Machine-learning estimates, not calculations

{"compound": "P42/mnm TiO2(100) on P21/c NdS2(100)", "method": "surrogate r²SCAN+rVV10", "interfacial work of separation [J m-2]": 0.7}
{"compound": "Pd(001) on PbO(001) (litharge structure)", "method": "surrogate r²SCAN+rVV10", "remark": "this method failed a lab check: a work of adhesion's change between two substrates", "interfacial work of separation [J m-2]": 1.4}
{"compound": "Fe (110) [Im-3m]/Bi2TeO5 (100) [Aem2]", "method": "surrogate r²SCAN+rVV10", "remark": "this method failed a lab check: work of separation", "interfacial work of separation [J m-2]": 2.1}
{"compound": "orthorhombic perovskite-type LaGaO3 (010)/Y (0001) interface", "method": "surrogate r²SCAN+rVV10", "remark": "this method failed a lab check: a work of adhesion's change between two substrates", "interfacial work of separation [J m-2]": 3.9}
{"compound": "PdTe2 (0001) [P-3m1]/Ca2Pt3O8 (0001) [R-3m]", "method": "surrogate r²SCAN+rVV10", "remark": "this method failed a lab check: work of separation", "interfacial work of separation [J m-2]": 0.5}
{"compound": "TbTe (100) [Fm-3m]/HfRu (100) [Pm-3m]", "method": "surrogate r²SCAN+rVV10", "interfacial work of separation [J m-2]": 2.4}
{"compound": "BaSrTi2O6 (100) [I4mm] [perovskite (110)]/AgI (110) [F-43m]", "method": "surrogate r²SCAN+rVV10", "interfacial work of separation [J m-2]": 0.6}
{"compound": "BiAlO3 (11-20) [R3c]/Ga2Se3 (010) [Cc]", "method": "surrogate r²SCAN+rVV10", "interfacial work of separation [J m-2]": 1.1}
{"compound": "NiSb (10-11) [P6_3/mmc]/YSi (010) [Cmcm]", "method": "surrogate r²SCAN+rVV10", "interfacial work of separation [J m-2]": 3.1}
{"compound": "Ta2N (10-10) [P-31m]/BaTiF6 (10-10) [R-3m]", "method": "surrogate r²SCAN+rVV10", "remark": "this method failed a lab check: work of separation", "interfacial work of separation [J m-2]": 1.1}
{"compound": "ilmenite-type MgTiO3 (0001)/Zn (0001) interface", "method": "surrogate r²SCAN+rVV10", "remark": "this method failed a lab check: a work of adhesion's change between two substrates", "interfacial work of separation [J m-2]": 0.7}
{"compound": "Pm-3m YAg(111) on I-42d SiO2(101)", "method": "surrogate r²SCAN+rVV10", "remark": "this method failed a lab check: work of separation", "interfacial work of separation [J m-2]": 2.8}
{"compound": "Fm-3m Co2MnSn(100) on P63/mmc V2GaC(0001)", "method": "surrogate r²SCAN+rVV10", "interfacial work of separation [J m-2]": 5.2}
{"compound": "Fm-3m BaSe(100) on I-42d AgAlTe2(110)", "method": "surrogate r²SCAN+rVV10", "interfacial work of separation [J m-2]": 0.4}
{"compound": "MnP-type NiGe (111)/Al (111) interface", "method": "surrogate r²SCAN+rVV10", "remark": "this method has passed no lab check, and failed one on pairs that react", "interfacial work of separation [J m-2]": 2.1}
{"compound": "Hf (0001) [P6_3/mmc]/YIr2 (100) [Fd-3m]", "method": "surrogate r²SCAN+rVV10", "interfacial work of separation [J m-2]": 4.7}